Estimates, from a fitted model

For each compound: ML-estimated bandgap [eV]; ML-estimated thermal conductivity λ [W/(m K)]; ML-estimated relative permittivity; ML-estimated volume per atom [Å³]
Er0.5Ho1.5S3 = 2.2, 1.6, 16.9, 23
Nb0.1Ni0.9Se2 = 0.34, 3.4, 17.2, 18.4
Sm4Te3Si2O7 = 2.4, 2.4, 16.0, 17.5
CsLiMo0.9W0.1O4 = 4.2, 1.4, 6.4, 18.9
NaLa3O5 = 4.9, 1.9, 25.9, 15.8
CuTiF6 = 3.6, 2.4, 8.2, 12.9
Eu2Cd3In2Ge2Se12 = 2.0, 0.77, 12.1, 27
NdB2ClO4 = 6.2, 3.6, 8.8, 13.1
BiPr0.8Eu0.2CuSe3 = 0.9, 0.58, 30.8, 25
Cd0.2Mg0.8Te (#216) = 2.8, 2.7, 7.9, 33
Ga3SbAs0.1P1.9 = 1.6, 11, 13.1, 23
BaLa2Zn0.92Cu0.08O5 = 3.6, 1.9, 26.6, 15.2
Cs3TbB3Cd6Se17 = 2.2, 0.51, 9.8, 29
Zn0.19Cd0.81S (#186) = 2.6, 5.4, 8.6, 24
KSbCO2F3 = 4.9, 1.2, 9.7, 15.5
Nd(InSe2)3 = 1.0, 0.65, 21.5, 26